These notes report only estimates from a machine-learned model of what the named methods would give, not calculations or measurements. Some random noise has been added.

System: W(110)/fluorite-type CaF2(111) with 2.6 Cl atoms per square nanometre between film and substrate (remark: not checked against measurements); functional: surrogate r2SCAN; relaxed work of separation (impurity left on the energetically preferred surface): 0.1 J/m2.
The table lists the surrogate r2SCAN relaxed film-substrate work of separation for the Ce(111)/α-MoB-type MoB(110) boundary decorated with O at a dose of 4.0e14 cm^-2 (remark: not checked against measurements) as 2.3 J/m².
The relaxed work of separation for the interface between Y(0001) and Ta-ended Ta2B(001) (CuAl2 structure) containing C at 0.42 monolayer coverage (remark: not checked against measurements), according to surrogate r2SCAN, is 3.27 J/m2.
Within surrogate r2SCAN, the work of adhesion (energy per area to part the interface into relaxed surfaces, leaving the impurity where the energy is lower) for the Be(0001)/KBr(110) (rock salt structure) interface with 5.0 atoms of B per square nanometre (remark: not checked against measurements) comes to 0.3 J/m2.
System: TiAl(101) on delafossite-type PtCoO2(01-12) with 12.3 S atoms per square nanometre where the two meet (remark: this method has passed no lab check, and failed one on pairs that react); functional: surrogate r2SCAN+rVV10; relaxed interfacial work of separation: 0.6 J/m2.
For the Ni(001)/BiOCl(001) (matlockite structure) junction incorporating 5.3e14 F atoms per square centimetre (remark: this method failed a lab check: a work of adhesion's change between two substrates), the surrogate r2SCAN+rVV10 relaxed separation work (lower of the values for leaving the impurity on the film or on the substrate) is 0.6 J/m².
Surrogate r2SCAN relaxed work of separation (impurity left on the energetically preferred surface) for a film of CuAu(101) on Si-ended X1 oxyorthosilicate-type La2SiO5(010) with 0.40 ML of Mn at the interface (remark: not checked against measurements): 0.97 J/m2.
Density functional theory with surrogate r2SCAN puts the relaxed adhesion energy (work per area to split the interface, minimized over which surface keeps the impurity) for the Ag(111)-on-Ta3N5(110) (pseudobrookite structure) interface carrying 6.2 atoms/nm² of Cr (remark: not checked against measurements) at 1.5 J/m².
For reference, the surrogate r2SCAN+rVV10 relaxed separation work for an overlayer of Sn(100) on C-ended WC(0001) (tungsten carbide structure) with 8.5e14 N atoms per square centimetre at the buried interface (remark: this method has passed no lab check, and failed one on pairs that react) is about 2.0 J/m².
For a system consisting of Sb(0001) bonded to SrF2(111) (fluorite structure) with an amount of H equivalent to 2.12 ML in between (remark: not checked against measurements), the surrogate r2SCAN relaxed work of adhesion is 0.0 J/m2.
What does surrogate r2SCAN give for the relaxed work of adhesion of the V(110)/rhombohedral perovskite-type LaAlO3(11-20) interface after the addition of H at 13.6 atoms per nm² (remark: not checked against measurements)? 1.01 J/m2.
For reference, the surrogate r2SCAN+rVV10 interfacial work of separation for Nb(110) bonded to YF3(010) (β-YF3 structure) with an amount of Zr equivalent to 0.92 ML in between (remark: this method failed a lab check: a work of adhesion's change between two substrates) is 0.6 J/m².
